crystal; symmetry; system; method; remark; result
Ta3Co4Be8; Fm-3m; -; ML-r2SCAN meta-GGA; -; B0 192 GPa
C6H14ClNO; P21; at 300 K; ML-r2SCAN+rVV10; -; isotopically pure lattice thermal conductivity 1.43 W/m-K
Sc3Zr on an amorphous HfO2 substrate; -; -; ML-r2SCAN meta-GGA; "a learned potential made the glass; this method failed a lab check"; eWF 3.37 eV
Ta2PdGa3; P63/mmc; -; ML-r2SCAN meta-GGA; -; plasma frequency 3.18 eV
amorphous S-Ge-Sb (34 at.% Ge and 11 at.% Sb, balance S); -; -; ML-r2SCAN+rVV10; a learned potential made the glass; ΔEf -0.21 eV atom⁻¹
LaAlxIn1−xO3 (x = 0.5)/KTaxNb1−xO3 (x = 0.75) heterostructure, strained to NaNbO3 (001); -; -; an ML model of a dielectric-dependent hybrid with spin–orbit coupling; this method failed a lab check; Ev(LaAl0.5In0.5O3) - Ev(KTa0.75Nb0.25O3) 0.10 eV
H in Al at 550 K; -; -; ML-r2SCAN meta-GGA; -; grain boundary segregation free energy -0.20 eV
K3Y2Lu4Ag3O12; P-3m1; -; ML-r2SCAN meta-GGA; -; predicted energy band gap 2.98 eV
LaCoO4; C2/c; Co antisite on the La site; ML-DD-RSH-CAM; further charges may be stable; transition level ε(1+/0) measured from the VBM 0.77 eV
interface between Cd(0001) and zircon-type YPO4(100); -; -; ML-r2SCAN+rVV10 with HSE06 band edges; -; electron injection barrier 3.16 eV
zinc oxide; P63mc; Cl atom occupying an O lattice site; ML-HSE06 hybrid DFT; further charges may be stable; transition level ε(1+/0) measured from the VBM 2.48 eV
AgCdGaTe3; C2221; -; ML-r2SCAN meta-GGA; -; ion-clamped dielectric constant (r²SCAN) 9.1
KGdCu2F8; I422; -; ML-r2SCAN meta-GGA; -; B0 67 GPa
CaAl2O4; Pnma; O migration by the vacancy mechanism, charge: -2, path: the easiest; ML-r2SCAN on a learned potential's paths; -; migration energy barrier 0.95 eV
Ge3Np2S2; R-3m; -; ML-r2SCAN+rVV10; -; B0 76 GPa
Cs2NaEuBr6; Fm-3m; -; ML-r2SCAN+rVV10; -; predicted energy band gap 0.11 eV
CsBeP(21-30); P63/mmc; -; ML-r2SCAN+rVV10; -; VBM depth below vacuum 2.59 eV
strontium tungstate(112); I41/a; from the bulk band edges; ML-HSE06 hybrid DFT; -; VBM depth below vacuum 8.48 eV
CaHfO3/Ba0.5Ca0.5Sn0.75Ti0.25O3 on GdScO3(001); -; -; an ML model of a dielectric-dependent hybrid with spin–orbit coupling; this method failed a lab check; Ev(CaHfO3) - Ev(Ba0.5Ca0.5Sn0.75Ti0.25O3) 0.20 eV
K9Zn5PbF21; P21; -; ML-DFT (PBEsol); -; G 19.9 GPa
Ag2CdSiS2Se2; C2; (001) surface, from the bulk band edges; ML-HSE06 hybrid DFT; -; VBM depth below vacuum 5.73 eV
Ba9Hg2Te9; I4/mmm; neutral vacancy on the Te sublattice, Te-rich; ML-r2SCAN+rVV10; -; formation energy 3.41 eV
Sc3TiN3; Cm; -; ML-r2SCAN meta-GGA; -; G 125 GPa
Mg8Hg3ReS12; P1; -; ML-HSE06 hybrid DFT; -; predicted energy band gap 1.48 eV